As2Te2Se (space group R-3m, #166), hydrogen interstitial / an ML model of the study of a defect (r2SCAN+rVV10, against HSE06's band edges) (remark: further charges may be stable) / defect formation energy E_f (EF at midgap, most favorable chemical potentials) 1.51 eV
Tl3Ga9O2S13 (space group P-6, #174), arsenic-on-sulfur substitution / an ML model of the study of a defect (r2SCAN, against HSE06's band edges) (remark: further charges may be stable) / defect formation energy E_f (EF at midgap, most favorable chemical potentials) 0.88 eV
MgHf2O5 (space group Cmcm), O vacancy / an ML model of the study of a defect (r2SCAN, against HSE06's band edges, with one trapped carrier's self-interaction removed) (remark: further charges may be stable) / defect formation energy E_f (EF at midgap, most favorable chemical potentials) -0.33 eV
PSe (space group P21/c, #14), selenium interstitial, growth conditions giving the lowest defect formation energy / ML-r2SCAN+rVV10 with HSE06 band edges (remark: further charges may be stable) / formation energy with the Fermi level at midgap 0.81 eV
lutetium orthotantalate (space group P2/c, #13), titanium-on-lutetium substitution, growth conditions giving the lowest defect formation energy / ML-r2SCAN with HSE06 band edges (remark: further charges may be stable) / formation energy with the Fermi level at midgap 0.10 eV
Li2TaSO4 (space group Pmma, #51), hydrogen interstitial / an ML model of the study of a defect (r2SCAN+rVV10, against HSE06's band edges) (remark: further charges may be stable) / defect formation energy E_f (EF at midgap, most favorable chemical potentials) 1.22 eV
Cu2In2SeS3 (space group C2, #5), hydrogen interstitial / an ML model of the study of a defect (r2SCAN, against HSE06's band edges) (remark: further charges may be stable) / defect formation energy E_f (EF at midgap, most favorable chemical potentials) 1.36 eV
BiSbTe3 (space group P2/m, #10), bismuth interstitial, growth conditions giving the lowest defect formation energy / ML-r2SCAN+rVV10 with HSE06 band edges (remark: further charges may be stable) / formation energy with the Fermi level at midgap 1.66 eV
MgBeSi2Sb4 (space group I-4), Ge on Si's site / an ML model of the study of a defect (r2SCAN, against HSE06's band edges, with one trapped carrier's self-interaction removed) (remark: further charges may be stable) / defect formation energy E_f (EF at midgap, most favorable chemical potentials) 0.04 eV
ordered Mg0.75Zn0.25O (space group P-43m, #215), chlorine-on-oxygen substitution, growth conditions giving the lowest defect formation energy / ML-r2SCAN with HSE06 band edges (remark: further charges may be stable) / formation energy with the Fermi level at midgap 0.29 eV
CdSiAs2 (space group I-42d), interstitial C, in the growth that favours it most / ML-r2SCAN with HSE06 band edges (remark: further charges may be stable) / formation energy with the Fermi level at midgap 4.10 eV
MgCd3S4 (space group P-43m), Li on Cd's site, in the growth that favours it most / ML-r2SCAN+rVV10 with HSE06 band edges (remark: further charges may be stable) / formation energy with the Fermi level at midgap 0.43 eV